1. Ru alloyed with C (T = 600 K): ML-r2SCAN free energy change per solute atom on segregation from the bulk to grain boundaries -1.07 eV